- GaZnAlSe2S2 in P4/mmm, tetragonal: ML-r2SCAN+rVV10 (remark: without LO-TO splitting) highest optical phonon frequency at Γ 441 cm^-1
- cesium vanadium selenide CsVSe2 in Fddd, orthorhombic: ML-r2SCAN+rVV10 hole effective mass mp* 4.1 mₑ